ML estimates (not first-principles results).

ML-r²SCAN+rVV10 with HSE06 band edges predicts that P6<sub>3</sub>/mmc Hf<sub>3</sub>Al<sub>3</sub>C<sub>5</sub>(0001) on a Fm-3m Mg<sub>2</sub>Ge(111) substrate (remark: this method failed a lab check) has a Schottky barrier to the valence band of 0.46 eV.
ML-r²SCAN+rVV10 with HSE06 band edges gives Fm-3m HoS(100) on a P3<sub>2</sub>21 SiO<sub>2</sub>(10-10) substrate (remark: this method failed a lab check; 4f levels left out) a Schottky barrier to the valence band of 5.12 eV.
ML-r²SCAN+rVV10 with HSE06 band edges predicts that I4/mmm In(001) on a Fm-3m Li<sub>3</sub>Sb(100) substrate, coincidence cell 3 (remark: this method failed a lab check) has a Schottky barrier to the valence band of 0.17 eV.
ML-r²SCAN+rVV10 with HSE06 band edges predicts that P2<sub>1</sub>/m ZrTe<sub>3</sub>(001) on a P-4m2 CdZnTe<sub>2</sub>(100) [zincblende (110)] substrate (remark: this method failed a lab check) has a Schottky barrier to the valence band of 0.27 eV.
ML-r²SCAN+rVV10 with HSE06 band edges predicts that P-42<sub>1</sub>c Pd<sub>4</sub>Se(110) on a P4<sub>2</sub>/mnm TiO<sub>2</sub>(100) substrate (remark: this method failed a lab check) has a Schottky barrier to the valence band of 2.86 eV.
ML-r²SCAN+rVV10 with HSE06 band edges gives R-3m HgIn(01-12) on a P6<sub>3</sub>mc AlN(10-10) substrate (remark: this method failed a lab check) a Schottky barrier to the valence band of 2.90 eV.
ML-r²SCAN+rVV10 with HSE06 band edges gives Fm-3m ZrC(100) on a Fm-3m MgO(100) substrate (remark: this method failed a lab check) a Schottky barrier to the valence band of 3.13 eV.
ML-r²SCAN+rVV10 with HSE06 band edges predicts that Pm-3m LaZn(110) on a Pnma CaSnO<sub>3</sub>(001) substrate (remark: this method failed a lab check) has a Schottky barrier to the valence band of 4.05 eV.
ML-r²SCAN+rVV10 with HSE06 band edges predicts that Pm-3m LaSn3(110) on R-3c Ga2O3(0001) (remark: this method failed a lab check) has a Schottky barrier to the valence band of 3.94 eV.
ML-r²SCAN+rVV10 with HSE06 band edges gives Pm-3m ScRh<sub>3</sub>(110) on a P-3m1 SrZn<sub>2</sub>As<sub>2</sub>(0001) substrate (remark: this method failed a lab check) a Schottky barrier to the valence band of 0.50 eV.
ML-r²SCAN+rVV10 with HSE06 band edges gives C2/m Ni<sub>3</sub>Sn<sub>4</sub>(20-1) on a Pmc2<sub>1</sub> InGaN<sub>2</sub>(110) [wurtzite (10-10)] substrate (remark: this method failed a lab check) a Schottky barrier to the valence band of 1.60 eV.
ML-r²SCAN+rVV10 with HSE06 band edges gives P4/nmm ZrSiSe(001) on a P4/nmm BaHBr(001) substrate (remark: this method failed a lab check) a Schottky barrier to the valence band of 1.39 eV.